compound & space group & case & theory & remark & result \\
\hline
Al1 Sn3 Y1 & R3m, rhombohedral & neutral Sn vacancy defect (Vac$_{\mathrm{Sn}}$), Sn-rich & ML-HSE06+D3 & - & formation energy 0.63 eV \\
LiCl(100) (Fm-3m)/SrCuAs(0001) (P6$_3$/mmc) interface & - & - & ML-r2SCAN+rVV10 with HSE06 band edges & - & valence band discontinuity ΔE$_v$ (positive if higher in the film) -6.33 eV \\
amorphous Ga18Sc11Se38Te33 & - & - & ML-r2SCAN+D3 & a learned potential made the glass & predicted E$_g$ excluding tail states 1.29 eV \\
NaSb$_{0.25}$Nb$_{0.75}$O$_3$/LaSc$_{0.75}$Al$_{0.25}$O$_3$ heterojunction, strained to SrTiO$_3$ (001) & - & - & an ML model of a dielectric-dependent hybrid + spin-orbit coupling & this method failed a lab check & valence band discontinuity ΔE$_v$ (positive if higher in the first layer) -0.33 eV \\
BaTi$_{0.5}$Sn$_{0.5}$O$_3$/KNbO$_3$ heterojunction, strained to Ba$_{0.5}$Pb$_{0.5}$SnO$_3$ (001) & - & - & an ML model of a dielectric-dependent hybrid + spin-orbit coupling & this method failed a lab check & valence band discontinuity ΔE$_v$ (positive if higher in the first layer) -0.39 eV \\
Ac1 In1 S6 Sr3 & C2/m, monoclinic & - & ML-r2SCAN and r2SCAN+rVV10 & - & static k value 15.4 \\
R-3m BaSiF6(11-20) on R-3m B6P(0001) & - & - & ML-r2SCAN+rVV10 & this method failed a lab check & work of separation (WoS) 0.49 J m⁻² \\
Bi1 Cd1 Rb1 Sr1 & P4/nmm, tetragonal & - & ML-HSE06 & - & predicted bandgap energy 0.44 eV \\